Compound  Symmetry  Method  Linear birefringence
tetragonal CaZr(AsS4)2  No. 119  ML-HSE06  0.234
rhombohedral GaCrF6  No. 148  ML-r²SCAN+U and HSE06  0.014
orthorhombic MgZnNi3O8  No. 65  ML-r²SCAN+U and HSE06  0.733
tetragonal Cs2NdAlO4  No. 82  ML-PBE0, of the electrons alone, at long wavelengths  0.014
rhombohedral MgI2 (magnesium iodide)  No. 166  ML-HSE06  0.118
orthorhombic HfGeO4 (hafnium germanate)  No. 18  ML-HSE06, of the electrons alone, at long wavelengths  0.050
triclinic WS3O9  No. 2  ML-HSE06  0.243
monoclinic C4H6NiO6  No. 14  ML-r²SCAN+U and HSE06  0.103
orthorhombic Ca3AlPb3F15  No. 70  ML-r²SCAN  0.015
triclinic C7H7ClN4O  No. 2  ML-r²SCAN and r²SCAN+rVV10  0.421
orthorhombic AlTa3O9  No. 62  ML-HSE06  0.075
triclinic CuNi2SeO6  No. 1  ML-r²SCAN+U and HSE06  0.110